Machine-learning estimates, not calculations

{"compound": "Be(0001) on a HfSi(111) substrate", "method": "surrogate r2SCAN+rVV10", "remark": "this method has passed no lab check, and failed one on pairs that react", "ideal work of separation [J m-2]": 2.72}
{"compound": "ZrSiSe(001) [P4/nmm] on top of FeSe2(101) [Pnnm]", "method": "surrogate r2SCAN+rVV10", "remark": "this method failed a lab check: work of separation", "ideal work of separation [J m-2]": 0.31}
{"compound": "MnPt(001) [P4/mmm] on top of HfN(100) [Fm-3m]", "method": "surrogate r2SCAN+rVV10", "ideal work of separation [J m-2]": 2.66}
{"compound": "Ga(100) [Cmce] on top of TiAl(001) [P4/mmm]", "method": "surrogate r2SCAN+rVV10", "ideal work of separation [J m-2]": 4.14}
{"compound": "CdBr2(0001) [P63mc] on top of Ge(111) [Fd-3m]", "method": "surrogate r2SCAN+rVV10", "ideal work of separation [J m-2]": 0.35}
{"compound": "P6422 TaSi2(0001) on P63/mmc AuSn(0001)", "method": "surrogate r2SCAN+rVV10", "ideal work of separation [J m-2]": 2.82}
{"compound": "Sc3InN(110) [Pm-3m] on top of Ag2SiS3(001) [P21/c]", "method": "surrogate r2SCAN+rVV10", "remark": "this method failed a lab check: work of separation", "ideal work of separation [J m-2]": 2.05}
{"compound": "Pt2Si(101) [I4/mmm] on top of LaNi2(110) [Fd-3m]", "method": "surrogate r2SCAN+rVV10", "ideal work of separation [J m-2]": 3.37}
{"compound": "NbN(10-12) [P-6m2] on top of NbO(100) [Pm-3m]", "method": "surrogate r2SCAN+rVV10", "ideal work of separation [J m-2]": 4.79}
{"compound": "Fm-3m Pt(100) on P4/nmm LaCuOS(101)", "method": "surrogate r2SCAN+rVV10", "remark": "this method failed a lab check: work of separation", "ideal work of separation [J m-2]": 1.93}
{"compound": "Fm-3m ZrB12(110) on Fm-3m Cu(110)", "method": "surrogate r2SCAN+rVV10", "ideal work of separation [J m-2]": 4}
{"compound": "NdMg2(110) [Fd-3m] on top of Ta3N5(001) [Cmcm]", "method": "surrogate r2SCAN+rVV10", "remark": "this method failed a lab check: work of separation", "ideal work of separation [J m-2]": 2.57}
{"compound": "Rh(111) on YTaO4(010) (M′-fergusonite structure)", "method": "surrogate r2SCAN+rVV10", "remark": "this method failed a lab check: a work of adhesion's change between two substrates", "ideal work of separation [J m-2]": 0.96}
{"compound": "Fm-3m Co(100) on P6/mmm YCu5(0001)", "method": "surrogate r2SCAN+rVV10", "ideal work of separation [J m-2]": 3.87}
{"compound": "P63/mmc ScTe(10-13) on Fm-3m ThO2(111)", "method": "surrogate r2SCAN+rVV10", "remark": "this method failed a lab check: work of separation", "ideal work of separation [J m-2]": 1.13}
{"compound": "Li(110) [Im-3m] on top of TbHg(111) [Pm-3m]", "method": "surrogate r2SCAN+rVV10", "ideal work of separation [J m-2]": 1.5}
{"compound": "ThP(100) [Fm-3m] on top of Pt3Ge(101) [I4/mcm]", "method": "surrogate r2SCAN+rVV10", "ideal work of separation [J m-2]": 2.75}
{"compound": "Ta2C(10-10) [P-3m1] on top of K2PtCl6(100) [Fm-3m]", "method": "surrogate r2SCAN+rVV10", "remark": "this method failed a lab check: work of separation", "ideal work of separation [J m-2]": 2.39}
{"compound": "Pb(001) on an Al-terminated Ta2AlC(0001) substrate", "method": "surrogate r2SCAN+rVV10", "remark": "this method has passed no lab check, and failed one on pairs that react", "ideal work of separation [J m-2]": 1.51}
{"compound": "Ti5Se4(100) [I4/m] on top of Gd2BiO2(001) [I4/mmm]", "method": "surrogate r2SCAN+rVV10", "ideal work of separation [J m-2]": 1.43}
{"compound": "Ni2Ge(100) [Pnma] on top of NbN(10-11) [P-6m2]", "method": "surrogate r2SCAN+rVV10", "ideal work of separation [J m-2]": 3.74}
{"compound": "V3Sn(111) [Pm-3n] on top of Rb2PbCl6(111) [Fm-3m]", "method": "surrogate r2SCAN+rVV10", "remark": "this method failed a lab check: work of separation", "ideal work of separation [J m-2]": 2.62}
{"compound": "Pb(111) on RhSi(110) (FeSi structure)", "method": "surrogate r2SCAN+rVV10", "remark": "this method has passed no lab check, and failed one on pairs that react", "ideal work of separation [J m-2]": 1.34}
{"compound": "MgI2(0001) [P-3m1] on top of BaGeO3(001) [P212121]", "method": "surrogate r2SCAN+rVV10", "ideal work of separation [J m-2]": 0.24}